# Output of a DFT surrogate for materials that may not exist (not simulated directly)

[ML-r2SCAN with HSE06 band edges] interface between V2H and AlN(000-1) (remark: this method failed a lab check): electron barrier = 2.19 eV
[ML-r2SCAN with HSE06 band edges] interface between Hf2Pd and GaN(10-10) (remark: this method failed a lab check): electron barrier = 0.63 eV
[ML-r2SCAN with HSE06 band edges] interface between GdSi2 and 6H-SiC(000-1) (remark: this method failed a lab check; 4f levels left out): electron barrier = 2.26 eV
[ML-r2SCAN with HSE06 band edges] interface between Re and AlAs(110) (remark: this method failed a lab check): electron barrier = 0.60 eV
[ML-r2SCAN with HSE06 band edges] interface between Sc5Sn3 and 3C-SiC(110) (remark: this method failed a lab check): electron barrier = 0.44 eV
[ML-r2SCAN with HSE06 band edges] interface between NiAs2 and ZnSe(001) (remark: this method failed a lab check): electron barrier = 1.42 eV
[ML-r2SCAN with HSE06 band edges] Nb3Te on β-Ga2O3(-201) (remark: this method failed a lab check): electron barrier = -0.05 eV
[ML-r2SCAN with HSE06 band edges] interface between Pt5Ga3 and CdS(10-10) (remark: this method failed a lab check): electron barrier = 0.37 eV